Rough figures, taken from calculations and perturbed at random

Within approximate HSE, the Si-vacancy pair (Si_Hf–V_O) in hafnon (HfSiO4) is found to have a binding energy for Fermi level in the middle of the gap (positive = bound) of 0.97 eV. In migration by the interstitial mechanism in Si (Fd-3m) (diamond-cubic, charge +1) was studied in approximate HSE, where its 3D migration barrier equals 1.48 eV. Within approximate HSE, the Ti-vacancy pair (Ti_Mo–V_Mo) in molybdenite (MoS2) (P63/mmc) (remark: Ti_Mo–v_Mo(-3) may not be converged) is found to have a binding energy for Ti_Mo (q = -2) + V_Mo (q = -1) -> (Ti_Mo-V_Mo) (q = -3) (positive = bound) of 0.04 eV. The Al-B pair (Al_Si–B_C) in 4H-SiC was studied in approximate HSE, where its binding energy for Fermi level at the conduction band minimum (positive = bound) equals -0.73 eV. The Ge-Mn pair (Ge_Ga–Mn_Ga) in wurtzite GaN (P63mc) was studied in approximate HSE, where its E(2+/+) - E_VBM equals -0.26 eV. Within approximate HSE, the C-vacancy pair (C_N–V_N) in β-Si3N4 is found to have an E(0/−) - E_VBM of 3.51 eV. O on N's site next to a vacancy of N in Si2N2O (Cmc21) was studied in approximate HSE (remark: O_N–v_N(+4) can rearrange into a lower defect; O_N–v_N(+4) may not be converged; at or just beyond a band edge in HSE06), where its E(4+/2+) - E_VBM equals -0.44 eV. Within approximate HSE, the Ga-Si pair (Ga_Zr–Si_Zr) in monoclinic ZrO2 (remark: some electrons of Ga_Zr–Si_Zr(-3) may be the host's own; the host may rearrange around Ga_Zr–Si_Zr(-3); some electrons of Si_Zr(-2) may be the host's own) is found to have a binding energy for Fermi level at the conduction band minimum (positive = bound) of 0.12 eV. Within approximate HSE, the vacancy-H pair (V_O–H_i) in B4 ZnO (remark: the atom fills the vacancy) is found to have a binding energy for Fermi level at the conduction band minimum (positive = bound) of 0.87 eV. Within approximate r²SCAN, migration of the Cl interstitial in SrTiO3 (I4/mcm) (tetragonal, q=+1) is found to have a 3D migration barrier of 1.34 eV. The Ba-Sn pair (Ba_Hf–Sn_Hf) in monoclinic HfO2 was studied in approximate HSE (remark: the host may rearrange around Ba_Hf–Sn_Hf(+1); a lower state of Ba_Hf–Sn_Hf(+1) may be missing; the host may rearrange around Ba_Hf–Sn_Hf(0)), where its E(+/0) - E_VBM equals 0.69 eV. Within approximate HSE, the Ca-H pair (Ca_Al–H_i) in α-Al2O3 (R-3c) is found to have a binding energy for Ca_Al (q = -1) + H_i (q = +1) -> (Ca_Al-H_i) (q = 0) (positive = bound) of 0.85 eV. Hf on Al's site next to Y on Al's site in wurtzite AlN (P63mc) was studied in approximate HSE, where its E_CBM - E(0/−) equals 0.09 eV. The P-P pair (P_Ge–P_Ge) in Ge-I was studied in approximate HSE, where its binding energy for P_Ge (q = +1) + P_Ge (q = +1) -> (P_Ge-P_Ge) (q = +2) (positive = bound) equals -0.74 eV. The Sc–vacancy pair moving on the B sublattice in BAs (F-43m) (zinc-blende, q=-3) was studied in approximate HSE, where its 3D migration barrier equals 3.93 eV. Within approximate HSE, the B–vacancy pair (B_C–V_C) in diamond (C) is found to have a binding energy for B_C (q = -1) + V_C (q = +1) -> (B_C-V_C) (q = 0) (positive = bound) of 2.24 eV. The C-vacancy pair (C_N–V_B) in hexagonal BN was studied in approximate HSE (remark: C_N–v_B(-3) may not be converged; C_N–v_B can rearrange into a lower defect), where its E(2−/3−) - E_VBM equals 5.21 eV. Within approximate HSE, the Zn-Zn pair (Zn_In–Zn_In) in cubic In2O3 is found to have a binding energy for neutral defects (positive = bound) of 1.35 eV. Within approximate HSE, Mg on Ga's site next to a vacancy of As in zinc-blende GaAs (F-43m) is found to have an E(0/−) - E_VBM of 0.85 eV. Migration of the Pd interstitial in GeO2 (P42/mnm) (rutile, q=0) was studied in approximate HSE, where its migration barrier height along [0 0 1] equals 0.08 eV. The In–vacancy pair moving on the Ti sublattice in TiSi2 (Fddd) (C54) was studied in approximate r²SCAN, where its migration barrier height along [1 0 1] equals 3.38 eV. The Cl-Si pair (Cl_O–Si_Ga) in β-Ga2O3 (C2/m) was studied in approximate HSE, where its binding energy for neutral defects (positive = bound) equals -1.16 eV. Within approximate HSE, the La-Y pair (La_Hf–Y_Zr) in ordered Hf0.5Zr0.5O2 (Pc) (an ordered alloy) (remark: the host may rearrange around La_Hf(+1)) is found to have a binding energy for La_Hf (q = +1) + Y_Zr (q = -1) -> (La_Hf-Y_Zr) (q = 0) (positive = bound) of 0.55 eV. The Al-Hf pair (Al_Y–Hf_Y) in cubic Y2O3 (Ia-3) was studied in approximate HSE, where its binding energy for Al_Y (q = +1) + Hf_Y (q = +1) -> (Al_Y-Hf_Y) (q = +2) (positive = bound) equals -0.13 eV.